Estimates for ideal, clean interfaces

With ML-estimated r2SCAN+rVV10, we obtain for a Ni3Si(110)/V3Sb(110) junction a work of separation (WoS) of 6.3 J/m2.
Calculations on a SrO(100)/BaSe(100) junction with ML-estimated r2SCAN+rVV10 yield a work of separation (WoS) of 0.4 J/m2.
Calculations on an AuSn(10-11)/Zr(0001) junction with ML-estimated r2SCAN+rVV10 yield a work of separation (WoS) of 3 J/m2.
With ML-estimated r2SCAN+rVV10, we obtain for P4/mbm Ta3B2(100) on P63/mmc Cd(10-10) a work of separation (WoS) of 2.5 J/m2.
With ML-estimated r2SCAN+rVV10, we obtain for R-3c LaAlO3(01-12) on P-31m BaSb2O6(10-12) a work of separation (WoS) of 2.3 J/m2.
Calculations on a PrOI(001)/Ge(111) junction with ML-estimated r2SCAN+rVV10 yield a work of separation (WoS) of 0.2 J/m2.
Calculations on a MgPd(110)/Ag(111) junction with ML-estimated r2SCAN+rVV10 yield a work of separation (WoS) of 2.3 J/m2.
Calculations on a Ti2InN(0001)/TaB2(10-11) junction with ML-estimated r2SCAN+rVV10 yield a work of separation (WoS) of 4.8 J/m2.
Calculations on an InAs(110)/NdN(100) junction with ML-estimated r2SCAN+rVV10 yield a work of separation (WoS) of 0.7 J/m2.
Calculations on a Ta2C(01-11)/Cu(111) junction with ML-estimated r2SCAN+rVV10 yield a work of separation (WoS) of 3.4 J/m2.
Calculations on a TiSi2(010) [Fddd]/Ir(100) junction with ML-estimated r2SCAN+rVV10 yield a work of separation (WoS) of 5.2 J/m2.
With ML-estimated r2SCAN+rVV10, we obtain for TiN(001) deposited on MgGa2O4(001) (remark: this method failed a lab check: a work of adhesion's change between two substrates) an interfacial cleavage energy of 2.1 J/m2.
With ML-estimated r2SCAN+rVV10, we obtain for F-43m CuBr(110) on Pn-3m Ag2O(110) a work of separation (WoS) of 0.6 J/m2.
Calculations on a Ba3V2O8(0001)/LaOCl(001) junction with ML-estimated r2SCAN+rVV10 yield a work of separation (WoS) of 0.3 J/m2.
Calculations on Pm-3m RuAl(100) on Fm-3m CaS(100) with ML-estimated r2SCAN+rVV10 (remark: this method failed a lab check: work of separation) yield a work of separation (WoS) of 1.9 J/m2.
With ML-estimated r2SCAN+rVV10, we obtain for a Sc5Si3(10-10)/cubic La2O3(110) junction (remark: this method failed a lab check: work of separation) a work of separation (WoS) of 1.9 J/m2.
Calculations on a MoSi2(101)/TiSi2(001) [Fddd] junction with ML-estimated r2SCAN+rVV10 yield a work of separation (WoS) of 3.2 J/m2.
Calculations on a ZrC(100)/BaZrO3(100) junction with ML-estimated r2SCAN+rVV10 (remark: this method failed a lab check: work of separation) yield a work of separation (WoS) of 1.2 J/m2.
With ML-estimated r2SCAN+rVV10, we obtain for P63/mmc Mo2GaC(10-12) on I4/mmm In(001) a work of separation (WoS) of 1.9 J/m2.
Calculations on a CuInSe2(110)/Tl2PtCl6(110) junction with ML-estimated r2SCAN+rVV10 yield a work of separation (WoS) of 0.3 J/m2.
Calculations on a NbIr3(100)/TaIr3(100) junction with ML-estimated r2SCAN+rVV10 yield a work of separation (WoS) of 8 J/m2.
With ML-estimated r2SCAN+rVV10, we obtain for a K(110)/Ag2BaS2(0001) junction (remark: this method failed a lab check: work of separation) a work of separation (WoS) of 0.5 J/m2.
With ML-estimated r2SCAN+rVV10, we obtain for P2/c MgWO4(110) on P41212 SiO2(001) a work of separation (WoS) of 2 J/m2.
Calculations on a CaHBr(001)/CuGaO2(01-12) junction with ML-estimated r2SCAN+rVV10 yield a work of separation (WoS) of 0.3 J/m2.